At the ML-DD-RSH-CAM with spin-orbit coupling level, AgMg$_{2}$AlS$_{4}$ (space group I-42m) shows a predicted VBM–CBM gap of 4.6 eV.
According to ML-HSE06, Cr$_{3}$CN$_{2}$ (space group P-62m) has a predicted VBM–CBM gap of 0.0 eV.
At the ML-HSE06 level, CsLiCdAs$_{2}$O$_{7}$ (space group Pmc2$_{1}$) shows a predicted VBM–CBM gap of 4.8 eV.
According to ML-HSE06, Ba$_{4}$Gd$_{2}$Ti$_{3}$Nb$_{2}$O$_{18}$ (space group R-3m) has a predicted VBM–CBM gap of 3.9 eV.
According to ML-HSE06, EuGdPu$_{2}$ScAlO$_{12}$ (space group P4/n) has a predicted VBM–CBM gap of 1.9 eV.
According to ML-DD-RSH-CAM with spin-orbit coupling, CsZnTe (space group Pmma) has a predicted VBM–CBM gap of 2.2 eV.
At the ML-HSE06 level, CaMgBe4Al2P6 (space group Pnma) shows a predicted VBM–CBM gap of 1.4 eV.
At the ML-HSE06 level, Pb$_{5}$Ti$_{6}$GeO$_{18}$ (space group C2/m) shows a predicted VBM–CBM gap of 2.8 eV.
At the ML-HSE06 level, BeB$_{2}$ON$_{2}$ (space group P3m1) shows a predicted VBM–CBM gap of 6.5 eV.
According to ML-HSE06, CrCo$_{4}$Pd (space group F-43m) has a predicted VBM–CBM gap of 0.0 eV.
At the ML-HSE06 level, NaMnAlTe3 (space group Cm) shows a predicted VBM–CBM gap of 2.3 eV.
According to ML-HSE06, GeTiSnO$_{6}$ (space group P312) has a predicted VBM–CBM gap of 3.8 eV.